a-As<sub>37</sub>S<sub>54</sub>Sb<sub>9</sub> was studied in ML-r2SCAN+D3 (remark: a learned potential made the glass), where its E<sub>form</sub> equals -0.1 eV/atom.